Estimated by a model fitted to DFT

Compound & Method & Remark & Ideal work of separation (W_sep) [J m⁻²] \\
\hline
Pm-3m Fe4N(110) on Pnma Cr3C(010) & ML-predicted r2SCAN+rVV10 & - & 6.06 \\
film of trigonal BaMg2Sb2 (0001) on TiO2 (101) [P42/mnm] & ML-predicted r2SCAN+rVV10 & - & 0.92 \\
film of cubic LaSn3 (110) on hexagonal YCu5 (11-21) & ML-predicted r2SCAN+rVV10 & - & 2.25 \\
Fd-3m ZnAl2S4(111) on Fm-3m ZrO2(111) & ML-predicted r2SCAN+rVV10 & - & 1.43 \\
film of cubic LaPt2 (111) on cubic TlBr (110) & ML-predicted r2SCAN+rVV10 & this method failed a lab check: work of separation & 1.21 \\
film of orthorhombic Cr3C2 (001) on NaCl-type NaH (100) & ML-predicted r2SCAN+rVV10 & this method failed a lab check: work of separation & 0.88 \\
film of fcc Cu (100) on tetragonal CaMoO4 (001) & ML-predicted r2SCAN+rVV10 & this method failed a lab check: work of separation & 0.86 \\
P63/mmc MnBi(10-10) on P42/mnm MgF2(110) & ML-predicted r2SCAN+rVV10 & this method failed a lab check: work of separation & 0.33 \\
film of L12 NbRh3 (100) on D03 Fe3Si (100) & ML-predicted r2SCAN+rVV10 & - & 5.72 \\
film of tetragonal Mo2B (001) on tetragonal HfO2 (001) & ML-predicted r2SCAN+rVV10 & this method failed a lab check: work of separation & 2.15 \\
P63/mmc Nd(0001) on Fm-3m CaF2(111) & ML-predicted r2SCAN+rVV10 & this method failed a lab check: work of separation & 0.78 \\
film of α-Al (100) on scheelite-type CaZnF4 (001) & ML-predicted r2SCAN+rVV10 & this method failed a lab check: work of separation & 0.76 \\